Learned estimates of DFT results.

Calculations on ordered SrTl2Sn0.5Ge0.5Se4 (space group P-1, no. 2) with ML-r2SCAN+rVV10 shifted to the HSE06 gap yield an absorption threshold for vertical transitions at α = 10 μm⁻¹ of 2.46 eV.
Calculations on BaSnOF4 (space group Pca21, no. 29) with ML-r2SCAN+U shifted to the HSE06 gap yield an absorption threshold for vertical transitions at α = 10 μm⁻¹ of 6.60 eV.
With ML-r2SCAN+rVV10 shifted to the HSE06 gap, we obtain for magnesium mercury bromide (Mg5HgBr12) (space group I-43d, no. 220) an absorption threshold for vertical transitions at α = 10 μm⁻¹ of 4.20 eV.
With ML-r2SCAN shifted to the HSE06 gap, we obtain for La2FeSbPdO9 (space group Imma, no. 74) an absorption threshold for vertical transitions at α = 10 μm⁻¹ of 3.11 eV.
Calculations on indium uranium bromide (In2UBr6) (space group P21/c, no. 14) with ML-r2SCAN+U+rVV10 shifted to the HSE06 gap yield an absorption threshold for vertical transitions at α = 10 μm⁻¹ of 3.84 eV.
With ML-r2SCAN shifted to the HSE06 gap, we obtain for CuGa(VO4)2 (space group C2/m) an absorption threshold for vertical transitions at α = 10 μm⁻¹ of 2.42 eV.
With ML-r2SCAN+U shifted to the HSE06 gap, we obtain for Sr(VO)2(SnO4)2 (space group Fdd2, no. 43) an absorption threshold for vertical transitions at α = 10 μm⁻¹ of 4.68 eV.
With ML-r2SCAN shifted to the HSE06 gap, we obtain for gadolinium titanium tantalum oxide (GdTiTaO6) (space group Pnc2, no. 30) an absorption threshold for vertical transitions at α = 10 μm⁻¹ of 5.26 eV.
Calculations on Zn3(OH)2F4 (space group Pnnm, no. 58) with ML-r2SCAN shifted to the HSE06 gap yield an absorption threshold for vertical transitions at α = 10 μm⁻¹ of 7.56 eV.
Calculations on Rb2CoF4 (space group C2/m) with ML-r2SCAN+U shifted to the HSE06 gap yield an absorption threshold for vertical transitions at α = 10 μm⁻¹ of 7.37 eV.
Calculations on AgInI2Br2 (space group P1, no. 1) with ML-r2SCAN+rVV10 shifted to the HSE06 gap yield an absorption threshold for vertical transitions at α = 10 μm⁻¹ of 3.69 eV.
With ML-r2SCAN+rVV10 shifted to the HSE06 gap, we obtain for C7H6CoN4 (space group C2/c, no. 15) an absorption threshold for vertical transitions at α = 10 μm⁻¹ of 4.60 eV.
Calculations on AgMnAuO4 (space group Imma) with ML-r2SCAN+U shifted to the HSE06 gap yield an absorption threshold for vertical transitions at α = 10 μm⁻¹ of 1.94 eV.
Calculations on yttrium titanium selenide (Y2Ti3Se9) (space group P42/mcm, no. 132) with ML-r2SCAN shifted to the HSE06 gap yield an absorption threshold for vertical transitions at α = 10 μm⁻¹ of 1.48 eV.
With ML-r2SCAN shifted to the HSE06 gap, we obtain for SrLiYZr3N6 (space group Pna21, no. 33) an absorption threshold for vertical transitions at α = 10 μm⁻¹ of 2.71 eV.
With ML-r2SCAN shifted to the HSE06 gap+SOC, we obtain for calcium magnesium lead selenide (Ca7MgPb22Se30) (space group Pc, no. 7) an absorption threshold for vertical transitions at α = 10 μm⁻¹ of 1.67 eV.